{"formula": "CsYO2", "sg": "Cm", "xc": "ML-r²SCAN", "electronic permittivity by r2SCAN": 3.65}
{"formula": "tetragonal Ca2CuF2O2", "sg": "I4/mmm", "xc": "ML-HSE06", "electronic permittivity": 3.45}
{"formula": "Y6Mg3ZrCr2O18", "sg": "P63mc", "xc": "ML-r²SCAN+U and HSE06", "electronic permittivity": 4.05}
{"formula": "trigonal Fe2O4Zn", "sg": "P3m1", "xc": "ML-r²SCAN+U", "electronic permittivity": 5.45}
{"formula": "NpSiTe3", "sg": "R-3", "xc": "ML-r²SCAN and r²SCAN+rVV10", "electronic permittivity": 10.5}
{"formula": "tetragonal AsNdO4", "sg": "I4_1/a", "xc": "ML-r²SCAN", "electronic permittivity by r2SCAN": 3.71}
{"formula": "YNiO2(O2)", "sg": "P-1", "xc": "ML-HSE06", "electronic permittivity": 5.21}
{"formula": "cubic HeHf2Lu2O7", "sg": "Fd-3m", "xc": "ML-r²SCAN", "electronic permittivity": 4.09}
{"formula": "monoclinic Ba3O6WZn", "sg": "C2/c", "xc": "ML-PBEsol+U", "electronic permittivity": 5.13}
{"formula": "BaCoRuO6", "sg": "P312", "xc": "ML-r²SCAN+U and HSE06", "electronic permittivity": 7.07}
{"formula": "rhombohedral Mg3O8PdZn3", "sg": "R-3m", "xc": "ML-r²SCAN", "electronic permittivity": 4.43}
{"formula": "Mg3ZrSn6F29", "sg": "P-1", "xc": "ML-r²SCAN", "electronic permittivity": 2.37}